Estimated by a model fitted to DFT

{"compound": "Hf0.5Zr0.5O2 in hafnia's polar orthorhombic form, with Hf and Zr in alternate (001) planes", "system": "B on the Hf sublattice with the O vacancy as its nearest neighbour", "method": "ML-estimated HSE06", "remark": "shallow levels aren't counted", "ε(+2/+1) above the valence band maximum [eV]": 0.81}
{"compound": "diamond cubic Si", "space_group": "Fd-3m", "system": "In on the Si sublattice and the Ag_Si substitutional defect side by side", "method": "ML-predicted HSE06", "remark": "shallow levels aren't counted", "transition level above valence band (+1/0) [eV]": 0.17}
{"compound": "baddeleyite (ZrO2)", "system": "Ga_Zr-Co_i complex", "method": "ML-predicted HSE06", "remark": "shallow levels aren't counted", "transition level above valence band (0/-1) [eV]": 4.14}
{"compound": "monoclinic HfO2", "space_group": "P21/c", "system": "nearest-neighbor pair of an extra, interstitial O atom and an In_Hf substitution", "method": "ML-predicted HSE06", "remark": "shallow levels aren't counted", "transition level for -1/-3 relative to the VBM [eV]": 2.7}
{"compound": "hexagonal BN", "system": "nearest-neighbor pair of Re replacing a B atom and C substituting for N", "method": "surrogate HSE06", "remark": "shallow levels aren't counted", "(+2/+1) level measured from the valence band maximum [eV]": 0.14}
{"compound": "alpha-Al2O3", "system": "Ag at a site normally held by Al and the O vacancy on neighbouring sites", "method": "ML-HSE06", "remark": "shallow levels aren't counted", "thermodynamic charge transition level (+2/+1) from the valence band [eV]": 0.47}
{"compound": "low quartz (silicon dioxide)", "system": "N substituting for O adjacent to interstitial vanadium", "method": "estimated HSE06 hybrid DFT", "remark": "shallow levels aren't counted", "(0/-1) level relative to the valence band maximum [eV]": 7.03}
{"compound": "β-Ga2O3", "system": "nearest-neighbor pair of a rhenium atom occupying a gallium site and a C_O substitution", "method": "ML-predicted HSE06", "remark": "shallow levels aren't counted", "transition level above valence band (+2/+1) [eV]": 2.55}
{"compound": "4H-SiC", "system": "complex of B on the Si site and a N_i interstitial", "method": "surrogate HSE06", "remark": "shallow levels aren't counted", "+1/0 level relative to the VBM [eV]": 0.85}
{"compound": "bixbyite In2O3", "system": "Ge_In substitution paired with a Te_O substitution", "method": "estimated HSE06", "remark": "shallow levels aren't counted", "+7/+5 ionization level above the VBM [eV]": 0.31}